Estimated by a model fitted to DFT

hexagonal MoC (11-20) on top of orthorhombic Ag$_3$Sn (021) | ML-r²SCAN+rVV10 | W$_{sep}$: 2.3 J/m^2
Ag(001) on Ta2O5(100) (B-type pentoxide structure) | ML-r²SCAN+rVV10 (remark: this method failed a lab check: a work of adhesion's change between two substrates) | W$_{sep}$: 0.7 J/m^2
L12 HfIr$_3$ (111) on top of hexagonal Sc$_2$O$_2$S (0001) | ML-r²SCAN+rVV10 (remark: this method failed a lab check: work of separation) | W$_{sep}$: 1.4 J/m^2
tetragonal CoSn$_2$ (101) on top of orthorhombic NiSi (001) | ML-r²SCAN+rVV10 | W$_{sep}$: 1.9 J/m^2
half-Heusler VFeSb (110) on top of orthorhombic LaScO$_3$ (100) | ML-r²SCAN+rVV10 | W$_{sep}$: 2.1 J/m^2
orthorhombic Pd$_3$S (001) on top of TiSi$_2$ (001) [Cmcm] | ML-r²SCAN+rVV10 | W$_{sep}$: 3.1 J/m^2
I41/amd Sn(110) on F-43m ZnTe(110) | ML-r²SCAN+rVV10 (remark: this method failed a lab check: work of separation) | W$_{sep}$: 0.6 J/m^2
CaFe2O4-type SrIn$_2$O$_4$ (001) on top of cubic AgCl (110) | ML-r²SCAN+rVV10 | W$_{sep}$: 1.1 J/m^2
P4/mcc TaTe4(110) on P-4m2 Si3Ge(112) [diamond structure (110)] | ML-r²SCAN+rVV10 (remark: this method failed a lab check: work of separation) | W$_{sep}$: 1.1 J/m^2
P-3m1 ThCu2P2(10-11) on P42/mnm NiF2(100) | ML-r²SCAN+rVV10 | W$_{sep}$: 0.7 J/m^2
C-terminated antiperovskite-type Ti$_3$AlC (111) covered by Zr (0001) | ML-r²SCAN+rVV10 (remark: this method has passed no lab check, and failed one on pairs that react) | W$_{sep}$: 4.6 J/m^2
orthorhombic perovskite-type NaTaO$_3$ (001) covered by Ga (010) | ML-r²SCAN+rVV10 (remark: this method failed a lab check: a work of adhesion's change between two substrates) | W$_{sep}$: 0.8 J/m^2
NaCl-type LaBi (100) on top of tetragonal FeF$_2$ (001) | ML-r²SCAN+rVV10 (remark: this method failed a lab check: work of separation) | W$_{sep}$: 1.8 J/m^2
cubic Fe (100) on top of tetragonal Ti$_5$Si$_4$ (001) | ML-r²SCAN+rVV10 | W$_{sep}$: 4.2 J/m^2
Pm-3m SrMg(110) on P2/c Lu2WO6(001) | ML-r²SCAN+rVV10 (remark: this method failed a lab check: work of separation) | W$_{sep}$: 1.7 J/m^2
Pbcn Rh2O3(010) on F-43m NbRuSb(110) | ML-r²SCAN+rVV10 | W$_{sep}$: 3.2 J/m^2
tetragonal CoSn$_2$ (101) on top of hexagonal Mg (10-11) | ML-r²SCAN+rVV10 | W$_{sep}$: 1.4 J/m^2
oP$_{10}$-CrB$_4$ (100) on top of hcp Os (10-10) | ML-r²SCAN+rVV10 | W$_{sep}$: 5.3 J/m^2
rhombohedral RbTmO$_2$ (10-14) on top of cubic ZrO$_2$ (110) | ML-r²SCAN+rVV10 | W$_{sep}$: 1.5 J/m^2
hexagonal NbAu$_2$ (10-10) on top of orthorhombic PtSi (101) | ML-r²SCAN+rVV10 | W$_{sep}$: 3.8 J/m^2
P63/mmc Hf(0001) on I4/mmm Ca4As2O(001) | ML-r²SCAN+rVV10 (remark: this method failed a lab check: work of separation) | W$_{sep}$: 1.4 J/m^2
body-centered tetragonal In (001) on top of CsCl-type NdCd (100) | ML-r²SCAN+rVV10 | W$_{sep}$: 2 J/m^2
cubic RhSi (100) on top of orthorhombic BaSiO$_3$ (001) | ML-r²SCAN+rVV10 (remark: this method failed a lab check: work of separation) | W$_{sep}$: 0.8 J/m^2
cubic HfB$_{12}$ (111) on top of CsCl-type PrHg (111) | ML-r²SCAN+rVV10 | W$_{sep}$: 3.5 J/m^2